Rough figures, taken from calculations and perturbed at random

Compound	Symmetry	Case	Method	Remark	Result
monoclinic HfO2	-	single Y atom replacing Hf in the first coordination shell of substitutional Si on the Hf site	approximate HSE06	some electrons of Si_Hf–Y_Hf(-2) may be the host's own	binding energy (positive if they attract) (Si_Hf(-1) + Y_Hf(-1) → Si_Hf–Y_Hf(-2)) 0.32 eV
wurtzite GaN	P63mc	As on N's site next to interstitial H	approximate HSE06	-	binding energy of the +1 complex 0.41 eV